Approximate values: calculated results with some random noise added.

What does approximate HSE06 give for the metastable (0/-1) level relative to the valence band maximum of Ge on Zr's site next to Ta on Zr's site in monoclinic ZrO2 (P21/c)? 3.57 eV.
With approximate HSE06, the metastable (-1/-2) level relative to the valence band maximum for substitutional phosphorus on the silicon site adjacent to substitutional fluorine on the oxygen site (PSi–FO) in α-quartz SiO₂ is 7.0 eV.
The approximate HSE06 value of the metastable (-2/-3) level relative to the valence band maximum for substitutional silicon on the aluminum site adjacent to substitutional calcium on the aluminum site (SiAl–CaAl) in alpha-Al₂O₃ (R-3c) is 7.90 eV.
Q: What is the approximate r²SCAN metastable (-2/-3) level relative to the valence band maximum for substitutional silicon on the lanthanum site adjacent to substitutional fluorine on the oxygen site (SiLa–FO) in hexagonal La₂O₃? A: about 4.58 eV.
Going by approximate HSE06, the metastable (+1/0) level relative to the valence band maximum for a hydrogen interstitial defect adjacent to substitutional chlorine on the sulfur site (Hᵢ–Cl_S) in cubic ZnS should be 0.63 eV.
For Si on La's site next to Sr on La's site in hexagonal La2O3 (P-3m1), approximate HSE06 gives the metastable (-1/-2) level relative to the valence band maximum as about 3.0 eV.
Turning to substitutional hafnium on the yttrium site adjacent to substitutional fluorine on the oxygen site (HfY–FO) in cubic Y₂O₃, the approximate r²SCAN metastable (+1/0) level relative to the valence band maximum amounts to about 4.10 eV.
Our approximate r²SCAN estimate of the metastable (+2/+1) level relative to the valence band maximum for interstitial H next to interstitial H in h-BN (P63/mmc) (remark: H_i–H_i(+2) is lower with its parts further apart) is about 1.2 eV.
The table lists the approximate HSE06 metastable (-2/-3) level relative to the valence band maximum for Al on Zr's site next to a vacancy of O in HfZrO4 (Pc, an ordered alloy) as about 5.19 eV.
The value we adopt for the approximate HSE06 metastable (0/-1) level relative to the valence band maximum of substitutional nitrogen on the oxygen site adjacent to substitutional nitrogen on the oxygen site (NO–NO) in anatase TiO₂ (I4₁/amd) (remark: a level of N_O–N_O may be missing) is 3.7 eV.
Here the metastable (+4/+3) level relative to the valence band maximum for substitutional phosphorus on the carbon site adjacent to substitutional fluorine on the carbon site (PC–FC) in 4H-SiC (remark: F_C–P_C(+4) may not be converged) is given by approximate HSE06 as -0.1 eV.
In the approximate HSE06 description of an oxygen vacancy adjacent to substitutional fluorine on the oxygen site (VO–FO) in alpha-SnO, the metastable (+3/+2) level relative to the valence band maximum is about 0.17 eV.
The approximate HSE06 functional places the metastable (-2/-3) level relative to the valence band maximum for substitutional silicon on the hafnium site adjacent to substitutional gallium on the hafnium site (SiHf–GaHf) in ordered Hf₀.₅Zr₀.₅O₂ (Pc, ordered alloy phase) (remark: some electrons of Ga_Hf–Si_Hf(-3) may be the host's own) at about 4.9 eV.
According to approximate r²SCAN, the metastable (-1/-2) level relative to the valence band maximum for a fluorine interstitial defect adjacent to substitutional magnesium on the hafnium site (Fᵢ–Mg_Hf) in monoclinic HfO₂ (P2₁/c) (remark: Mg_Hf–F_i(-1) can rearrange into a lower defect; Mg_Hf–F_i can rearrange into a lower defect) equals about 1.50 eV.
